Estimated by a model fitted to DFT

Within estimated r2SCAN+rVV10, orthorhombic PdP2O6(010)/cubic PbSe(100) is found to have a work of separation of 0.52 J/m².